Predictions of a model fitted to DFT for possibly hypothetical materials.

We ran ML-DFT-r2SCAN on Ga2Rh3Ca (P6/mmm) and found that its resistivity times mean free path along worst axis is 22.8 ×10⁻¹⁶ Ω m². We ran ML-r²SCAN+rVV10 on the Bi2GeO5 (100)/Bi2MgO6 (100) interface and found that its shortest distance across is 2.03 Å. We ran ML-DFT-r2SCAN on TaTi2Sr (P4/mmm) and found that its absorption of a small sphere in water (700 to 1350 nm) is 5.17 μm²/μm³. We ran ML-DFT-r2SCAN on Ca2Ni2Pt (Immm) and found that its universal anisotropy index is 0.86.